These calculated values have been blurred a little, so none is exact

## bixbyite Y₂O₃, H–Si defect pair (Hᵢ–Si(Y))
approximate hybrid DFT (HSE06) results
remark: Si_Y–H_i(-2) has rearranged away from the named sites
binding energy (positive if they attract) (Si_Y(-1) + H_i(-1) → Si_Y–H_i(-2)): -0.22 eV

## beta-Ga₂O₃ [C2/m], N–Li defect pair (N(O)–Li(Ga))
approximate hybrid DFT (HSE06) results
binding energy (positive if they attract) (Li_Ga(-2) + N_O(0) → Li_Ga–N_O(-2)): -0.5 eV

## Sc2O3 [Ia-3], Sb migration by the interstitial mechanism, bixbyite, charge +5
approximate hybrid DFT (HSE06) results
remark: r2SCAN's barrier changed by +0.54 eV from the smaller supercell to the larger, so it may not be converged in the cell's size
migration barrier (in all three dimensions): 3.22 eV

## sphalerite (ZnS), vacancy–Na defect pair (V(Zn)–Na(Zn))
approximate hybrid DFT (HSE06) results
remark: the host may rearrange around Na_Zn–v_Zn(0); Na_Zn–v_Zn can rearrange into a lower defect; the host may rearrange around v_Zn(+1)
binding energy (positive if they attract) (Na_Zn(-1) + v_Zn(+1) → Na_Zn–v_Zn(0)): 0.74 eV

## α-quartz SiO₂, Ga–C defect pair (Ga(Si)–C(O))
approximate hybrid DFT (HSE06) results
remark: C_O–Ga_Si(+3) can rearrange into a lower defect; C_O–Ga_Si(+3) may not be converged; C_O–Ga_Si can rearrange into a lower defect; the host may rearrange around C_O–Ga_Si(+3)
binding energy (positive if they attract) (C_O(+2) + Ga_Si(+1) → C_O–Ga_Si(+3)): 5.86 eV

## HfZrO4 [Pc], Al on Hf's site next to C on O's site, an ordered alloy
approximate hybrid DFT (HSE06) results
remark: the host may rearrange around Al_Hf–C_O(+5); Al_Hf–C_O(+5) may not be converged; the host may rearrange around Al_Hf(+1); the host may rearrange around C_O(+6); C_O(+6) may not be converged
binding energy (positive if they attract) (Fermi level at the host's own trapped hole's level): 2.25 eV

## monoclinic HfO₂ [P2₁/c], Ta–Ca defect pair (Ta(Hf)–Ca(Hf))
approximate hybrid DFT (HSE06) results
binding energy (positive if they attract) (Ca_Hf(-2) + Ta_Hf(0) → Ca_Hf–Ta_Hf(-2)): -0.28 eV

## 4H-SiC, vacancy–P defect pair (V(Si)–P(Si))
approximate hybrid DFT (HSE06) results
remark: P_Si–v_Si can rearrange into a lower defect; v_Si can rearrange into a lower defect
binding energy (positive if they attract) (P_Si(+1) + v_Si(-1) → P_Si–v_Si(0)): 0.53 eV

## wurtzite GaN [P6₃mc], P–Fe defect pair (P(N)–Fe(Ga))
approximate hybrid DFT (HSE06) results
transition level above valence band (0/-1): 3 eV

## HfSiO₄ [I4₁/amd], Si–B defect pair (Si(Hf)–B(Si))
approximate hybrid DFT (HSE06) results
binding energy (positive if they attract) (B_Si(-1) + Si_Hf(-1) → B_Si–Si_Hf(-2)): 0.3 eV

## Cu2O [Pn-3m], Ga migration by the interstitial mechanism, cuprite, charge +1
approximate DFT (r2SCAN) results
migration barrier (in all three dimensions): 0.54 eV

## rock-salt TaC, V(Ta)-mediated Ni(Ta) diffusion
approximate DFT (r2SCAN) results
migration barrier (in all three dimensions): 3.91 eV